| Compound | Functional | Remark | Young's modulus (Y) [GPa] |
|---|---|---|---|
| amorphous Sn39Al38Mo18Ga5 oxide | ML-r2SCAN+rVV10 | a learned potential made the glass | 121 |
| amorphous Y35Al31Si20B14 oxide | ML-r2SCAN+rVV10 | a learned potential made the glass | 100 |
| amorphous B$_{14}$Co$_{77}$Hf$_9$ | ML-r²SCAN | a learned potential made the glass; the modulus is about 15% above a fully relaxed glass's | 162 |
| amorphous SiBO$_x$N$_y$ (Si:B = 63:37, O:N = 67:33) | ML-r2SCAN+rVV10 | a learned potential made the glass | 90 |
| amorphous As39Sb17Te44 | ML-r2SCAN+rVV10 | a learned potential made the glass | 21.7 |
| amorphous B$_{11}$Mo$_{30}$Ni$_{59}$ | ML-r²SCAN | a learned potential made the glass; the modulus is about 15% above a fully relaxed glass's | 158 |
| amorphous C$_{49}$H$_{45}$Mg$_6$ (ρ = 2.470 g/cm³) | ML-r2SCAN+rVV10 | a learned potential made the glass | 305 |
| amorphous Sn71W18Ga11 oxide | ML-r2SCAN+rVV10 | a learned potential made the glass | 107 |